Please note that all values here are machine-learned estimates of the indicated method's results, not actual calculations or measurements. Some random noise has been added.

In the surrogate HSE06 description of a complex of one W atom in place of a host Al atom and an extra C atom between lattice sites at nearest-neighbour separation in rhombohedral LaAlO3, the pair binding energy (neutral charge states, negative if unbound) is about 2.9 eV.
This section concerns the product of interstitial Cl falling into the Ga monovacancy in InGaAs2, whose binding energy (energy released when two neutral defects form a neutral pair) in surrogate HSE06 is 1.9 eV.
Based on surrogate HSE06, the pair dissociation energy (energy needed to split the neutral pair into isolated neutral defects) for the 1NN complex of substitutional Sb on the N site with As on the N sublattice in wurtzite GaN is estimated at 0.5 eV.
The table lists the surrogate HSE06 neutral-pair binding energy for one Fe atom in an interstitial position adjacent to an extra H atom between lattice sites in litharge-type SnO as about 1.4 eV.
The surrogate HSE06 number for the pair binding energy (energy of the isolated neutral defects minus that of the neutral pair) of the Hf interstitial and F on the P sublattice side by side in InP (F-43m) is 1.8 eV.
According to surrogate HSE06, the pair binding energy for an extra Cu atom between lattice sites as a nearest neighbour of a single Na atom replacing Ga in zinc-blende GaSb (remark: all defects neutral) equals 1.4 eV.
For the defect-pair binding energy for the N_Mo substitutional defect adjacent to an adsorbed S atom in monolayer MoTe2 (remark: all defects neutral), the surrogate HSE06 value is 1.6 eV.
Here the binding energy for P substituting for Si paired with one Sc atom in an interstitial position at nearest-neighbour distance in zircon, ZrSiO4 (remark: all defects neutral) is given by surrogate HSE06 as 0.0 eV.
Property: neutral-pair binding energy (positive when the pair is more stable than its separate neutral parts); system: substitutional Ti on the Ga site directly beside the Sc-on-Ga substitution in GaN (P63mc); surrogate HSE06 value: 1.00 eV.
